Estimates, from a fitted model

Columns: ML-estimated lattice parameter [nm]; ML-estimated coefficient of thermal conductivity [W m⁻¹ K⁻¹]; ML-estimated atomic volume [Å³]; ML-estimated shear modulus [GPa]
CsB9H5CCl5 (P4/nmm, #129) | 1.154 1.63 16.13 6.9
filled skutterudite BaFe4P12 | 0.791 9.4 14.51 117
Br2KLi (P4/nmm) | 0.5867 1.48 28.9 9.6
As2Zn5 (P63cm, #185) | 0.954 3.87 19.21 32.4
KO6H6 (Fm-3, #202) | 0.885 1.31 10.17 8.8
Tl6Ni16Si7 (Fm-3m, #225) | 0.700 14.0 13.79 42.7
Y2Fe14Ge (P42/mnm) | 0.752 12.8 13.90 59
GdIO (P4/nmm, #129) | 0.3999 2.71 24.5 23.7
La(GeTe)2 (I4/mmm, #139) | 0.4616 10.1 27.4 27.2
InCuSe0.18S1.82 (I-42d, #122) | 0.5640 3.55 21.4 25.6
F3Ni20P6 (Fm-3m, #225) | 0.891 10.2 11.09 60
La9Sb16Cl3 (P63/m, #176) | 0.959 7.4 29.4 28.1
MnB6 (Pm-3m, #221) | 0.4542 30.1 7.26 220
V6Rh16Si7 (Fm-3m, #225) | 0.724 3.73 13.27 87
Ho0.04Y1.96O3 (Ia-3, #206) | 1.115 10.1 14.95 66
C2Fe4SiSm (I4/mcm, #140) | 0.5464 5.3 12.00 87